Estimates from a network trained on simulations (not first-principles results).

When the (103) surface of Cu4P3Se4 (P-1, triclinic) is calculated with ML-r2SCAN+rVV10, the IP is 5.17 eV.
We ran ML-r2SCAN meta-GGA on amorphous Ta0.46Al0.37Nb0.1Ti0.07Ox (remark: a learned potential made the glass) and found that its dielectric constant κ (static) is 14.4.
When TaSb25Se40 (P-6, hexagonal) is calculated with ML-r2SCAN+rVV10, the effective mass of holes is 1.88 mₑ.
We ran ML-r2SCAN+rVV10 with HSE06 band edges on BaAl2O4 (0001) [P6322] on CdTe (110) [F-43m] and found that its VBO (BaAl2O4 − CdTe) is -2.39 eV.
When AgCr2F7 (P-1) is calculated with ML-r2SCAN meta-GGA, the electron band mass is 2.33 mₑ.
We ran ML-r2SCAN+rVV10 on amorphous Nb–N–H (47 at.% Nb, 7 at.% N and 46 at.% H, ρ = 1.806 g/cm³) (remark: a learned potential made the glass) and found that its E_form is -0.26 eV per atom.
We ran ML-r2SCAN+rVV10 on the (101) surface of LiSr2BiO (P4/mmm, tetragonal) and found that its IP is 2.72 eV.
We ran ML-GGA-PBEsol on BaNi2SbAs (I4mm) and found that its incompressibility is 68 GPa.